Surrogate-model predictions

{"compound": "RuO2 (100) [P4_2/mnm]/BaBiO3 (10-1) [C2/m] junction", "method": "ML-predicted r²SCAN+rVV10", "remark": "this method failed a lab check: work of separation", "work of separation [J/m²]": 1.69}